ML estimates for real and hypothetical materials (not calculations):

Fe2GeSi (space group P21), (100) surface by ML-RPBE → RPBE adsorption energy of O 0.23 eV